# A fitted model's guesses for real and hypothetical materials

crystal & functional & remark & EWF [eV] \\
\hline
film of Ta3Y on amorphous ZrO2, interfacial oxygen 7 nm⁻² & ML-r2SCAN & a learned potential made the glass; this method failed a lab check & 3.5 \\
film of crystalline Mo3Ni on amorphous ZrO2, interfacial oxygen 7 nm⁻² & ML-r2SCAN & a learned potential made the glass; this method failed a lab check & 4.5 \\
film of crystalline TaTiC2 on amorphous ZrO2 & ML-r2SCAN & a learned potential made the glass; this method failed a lab check & 4.0 \\
film of Os3Al on amorphous Al2O3 & ML-r2SCAN & a learned potential made the glass; this method failed a lab check & 4.2 \\
W3Ti on amorphous SiO2 & ML-r2SCAN & a learned potential made the glass; this method failed a lab check & 4.0 \\
Sb3Ag on amorphous HfO2 & ML-r2SCAN & a learned potential made the glass; this method failed a lab check & 4.6 \\
GaTa on amorphous SiO2 & ML-r2SCAN & a learned potential made the glass; this method failed a lab check & 4.3 \\
film of crystalline HfTaN2 on amorphous HfO2, interfacial oxygen 7 nm⁻² & ML-r2SCAN & a learned potential made the glass; this method failed a lab check & 4.4 \\